Estimates, from a fitted model

# ML-estimated unit-cell parameter a [nm]; ML-estimated Debye temperature θ_D [K]
Se5O4F22 [I4_1/a], 0.783, 171
Cs0.99Ni0.01 [Im-3m], 0.662, 40.4
RuCo3C [Pm-3m], 0.3621, 443
CsSI3 [I4/mmm], 1.061, 102
AlGaMnTe4 [I-4], 0.6125, 197
Ba0.53Sr0.47F2 [Fm-3m], 0.5984, 309
Pb1.84Bi0.16Pd [I4/mcm], 0.763, 158
GdRuMnO [P4/nmm], 0.4984, 303
Ce10Ir5Cl4 [I4/mcm], 0.753, 173
HgCdSe1.25S0.75 [I-42d], 0.5518, 168
Ti2.62Zr2.38Sn3 [P6_3/mcm], 0.777, 314
Rb6H4BrClO [I41/a], 0.913, 166
DySi2S2 [I4/mmm], 0.4241, 361
MoZrSe4 [P63/mmc], 0.3469, 219
PrSi2Ir [Fm-3m], 0.4651, 306
FeHoCo2 [I4/mmm], 0.5470, 304